amorphous Ta0.68Ga0.32O2.18 / ML-r2SCAN (remark: a learned potential made the glass) / total dielectric constant (electronic + ionic) 14.8
amorphous Al33S27Ag33Se7 / ML-r2SCAN (remark: a learned potential made the glass) / total dielectric constant (electronic + ionic) 13.0
amorphous Si50Mo50 oxide / ML-r2SCAN (remark: a learned potential made the glass) / total dielectric constant (electronic + ionic) 7.03
amorphous hafnium tantalum lanthanum oxynitride (Hf0.54Ta0.31La0.15O0.832N0.832) / ML-r2SCAN (remark: a learned potential made the glass) / total dielectric constant (electronic + ionic) 25.3
amorphous In0.68Zn0.22Ge0.1O1.44 / ML-r2SCAN (remark: a learned potential made the glass) / total dielectric constant (electronic + ionic) 15.0
amorphous Ge0.41Se0.39Sb0.12As0.08 / ML-r2SCAN (remark: a learned potential made the glass) / total dielectric constant (electronic + ionic) 22.2
amorphous Hf0.78Y0.16La0.06O1.89 / ML-r2SCAN (remark: a learned potential made the glass) / total dielectric constant (electronic + ionic) 19.6
amorphous Si0.69K0.31O1.54 / ML-r2SCAN (remark: a learned potential made the glass) / total dielectric constant (electronic + ionic) 5.52
amorphous Si0.58B0.33Y0.09O1.79 / ML-r2SCAN (remark: a learned potential made the glass) / total dielectric constant (electronic + ionic) 4.68
amorphous Sn0.87Hf0.1Al0.03O1.98 / ML-r2SCAN (remark: a learned potential made the glass) / total dielectric constant (electronic + ionic) 14.9
amorphous Hf0.53Si0.28Ba0.19O1.81 / ML-r2SCAN (remark: a learned potential made the glass) / total dielectric constant (electronic + ionic) 12.6
amorphous S87P13 oxide / ML-r2SCAN (remark: a learned potential made the glass) / total dielectric constant (electronic + ionic) 5.98
amorphous SnZnInOx (Sn:Zn:In = 64:18:18) / ML-r2SCAN (remark: a learned potential made the glass) / total dielectric constant (electronic + ionic) 15.0
amorphous Se0.54Te0.26Ge0.16Sb0.04 / ML-r2SCAN (remark: a learned potential made the glass) / total dielectric constant (electronic + ionic) 14.4
amorphous Ge0.41Se0.35As0.16S0.08 / ML-r2SCAN (remark: a learned potential made the glass) / total dielectric constant (electronic + ionic) 16.5
amorphous silicon titanium oxynitride (Si0.67Ti0.33O0.687N0.875) / ML-r2SCAN (remark: a learned potential made the glass) / total dielectric constant (electronic + ionic) 12.0
amorphous Te0.66Zr0.3Ge0.04Ox / ML-r2SCAN (remark: a learned potential made the glass) / total dielectric constant (electronic + ionic) 18.3
amorphous Ga70Zr21N9 oxide / ML-r2SCAN (remark: a learned potential made the glass) / total dielectric constant (electronic + ionic) 13.6
amorphous Al72Zr20Ti8 oxide / ML-r2SCAN (remark: a learned potential made the glass) / total dielectric constant (electronic + ionic) 12.6
amorphous Sb75Ge19Zr6 oxide / ML-r2SCAN (remark: a learned potential made the glass) / total dielectric constant (electronic + ionic) 14.1
amorphous Se0.69As0.31 / ML-r2SCAN (remark: a learned potential made the glass) / total dielectric constant (electronic + ionic) 10.4
amorphous B65Al18Si10Ti7 oxide / ML-r2SCAN (remark: a learned potential made the glass) / total dielectric constant (electronic + ionic) 4.59
amorphous Te0.68H0.32 (2.066 g/cm3) / ML-r2SCAN (remark: a learned potential made the glass) / total dielectric constant (electronic + ionic) 24.5
amorphous Ti0.76Si0.24Ox / ML-r2SCAN (remark: a learned potential made the glass) / total dielectric constant (electronic + ionic) 18.3
amorphous Te0.45Si0.35Ge0.2 / ML-r2SCAN (remark: a learned potential made the glass) / total dielectric constant (electronic + ionic) 16.0
amorphous zirconium aluminum hafnium oxynitride (Zr0.45Al0.3Hf0.25O1.147N0.469) / ML-r2SCAN (remark: a learned potential made the glass) / total dielectric constant (electronic + ionic) 21.0
amorphous Hf0.54Al0.43Pb0.03O1.76 / ML-r2SCAN (remark: a learned potential made the glass) / total dielectric constant (electronic + ionic) 15.0
amorphous Si0.77Ga0.1Zn0.07Sn0.06O1.88 / ML-r2SCAN (remark: a learned potential made the glass) / total dielectric constant (electronic + ionic) 4.95
amorphous magnesium silicon oxynitride (Mg0.5Si0.5O0.83N0.447) / ML-r2SCAN (remark: a learned potential made the glass) / total dielectric constant (electronic + ionic) 8.8
amorphous silicon-carbon-hydrogen (35 at.% Si, 27 at.% C and 38 at.% H, 1.954 g/cm3) / ML-r2SCAN (remark: a learned potential made the glass) / total dielectric constant (electronic + ionic) 6.51
amorphous Ta48Mg47Al5 oxide / ML-r2SCAN (remark: a learned potential made the glass) / total dielectric constant (electronic + ionic) 14.8
amorphous Te51Hf25Ge24 oxide / ML-r2SCAN (remark: a learned potential made the glass) / total dielectric constant (electronic + ionic) 14.6